Q: What does ML-r²SCAN+rVV10 give for amorphous Mg71Ba17Co12 oxide (remark: a learned potential made the glass)?
A: The ρ is 3.91 g/cm3.

Q: What does ML-r²SCAN+rVV10 give for a-Hf0.61La0.39O0.524N0.854 (remark: a learned potential made the glass)?
A: The ρ is 8.31 g/cm3.